Surrogate-model predictions

{"formula": "P42/nmc HfO2(100) on P-31m BaSb2O6(10-12)", "xc": "surrogate r2SCAN+rVV10", "interface separation energy [J/m2]": 2.1}
{"formula": "film of cubic CoSi(100) on cubic Cr₃Si(110)", "xc": "surrogate r2SCAN+rVV10", "interface separation energy [J/m2]": 4.7}
{"formula": "film of cubic PbS(111) on rhombohedral Fe₂O₃(0001)", "xc": "surrogate r2SCAN+rVV10", "interface separation energy [J/m2]": 1}
{"formula": "Pd(111) on Mo₂N(001)", "xc": "surrogate r2SCAN+rVV10", "remark": "this method has passed no lab check, and failed one on pairs that react", "work of interfacial separation per unit area [J/m2]": 3.8}
{"formula": "film of hexagonal WC(112̄0) on rhombohedral La₄Ti₃O₁₂(0001)", "xc": "surrogate r2SCAN+rVV10", "remark": "this method failed a lab check: work of separation", "interface separation energy [J/m2]": 2.4}
{"formula": "Zn(0001) on ZnTiO₃(0001)", "xc": "surrogate r2SCAN+rVV10", "remark": "this method failed a lab check: a work of adhesion's change between two substrates", "work of interfacial separation per unit area [J/m2]": 1}
{"formula": "Im-3m Nb(110) on R-3m TlBiS2(10-14)", "xc": "surrogate r2SCAN+rVV10", "remark": "this method failed a lab check: work of separation", "interface separation energy [J/m2]": 3.1}
{"formula": "NiAl(110) on Hf-terminated SrHfO₃(010)", "xc": "surrogate r2SCAN+rVV10", "remark": "this method failed a lab check: a work of adhesion's change between two substrates", "work of interfacial separation per unit area [J/m2]": 1.3}
{"formula": "film of cubic HfC(100) on tetragonal AgGaTe₂(110)", "xc": "surrogate r2SCAN+rVV10", "remark": "this method failed a lab check: work of separation", "interface separation energy [J/m2]": 0.7}
{"formula": "I4/m Nb4N5(100) on I41md TaAs(101)", "xc": "surrogate r2SCAN+rVV10", "interface separation energy [J/m2]": 2}
{"formula": "film of cubic YH₂(111) on hexagonal Ta₂GaC(0001)", "xc": "surrogate r2SCAN+rVV10", "interface separation energy [J/m2]": 2.6}
{"formula": "film of tetragonal TiAl(101) on orthorhombic ZrSi₂(001)", "xc": "surrogate r2SCAN+rVV10", "interface separation energy [J/m2]": 3.1}